Learned estimates of DFT results for materials that may not exist

Ca5Ga2Ag2Ge in No. 123 by ML-DFT (r2SCAN) → K/G 1.86
Ta4Co2Ge3 in No. 38 by ML-DFT (r2SCAN) → total magnetic moment per atom 0.001 μB/atom